| Formula | Symmetry | Theory | Elastic stiffness C12 [GPa] |
|---|---|---|---|
| SrLa2GaF11 | R-3m | ML-r²SCAN | 72 |
| LaBi2O4S | P4/mmm, no. 123 | ML-r²SCAN | 82 |
| Ta9Cu10W6 | P4/mbm, no. 127 | ML-r²SCAN | 176 |
| Mn3TeS8 | R-3m, no. 166 | ML-r2SCAN+rVV10 | 32 |
| Ba3CaRe4Si8 | R3m, no. 160 | ML-r²SCAN | 66 |
| Ac2AgPdO6 | R3, no. 146 | ML-r²SCAN | 127 |
| Ag2Rh3S3 | C2, no. 5 | ML-r2SCAN+rVV10 | 85 |
| RuRh2Ga4 | P6/mmm, no. 191 | ML-r²SCAN | 142 |
| Sr3Y2ScZn6Ag6 | I4/mmm | ML-r²SCAN | 46 |
| HfTiFe2Cu2In2 | P-4m2, no. 115 | ML-r²SCAN | 53 |
| BiMg2Pt | P-4c2, no. 116 | ML-r²SCAN | 58 |
| ZrTiAl5 | P4/mmm, no. 123 | ML-r²SCAN | 49 |